1. Bi2FeGeO6 (#1): ML-r2SCAN+U and HSE06 ε_s 34.5
2. Bi5Lu3O12 (#24): ML-r2SCAN and HSE06 ε_s 28.3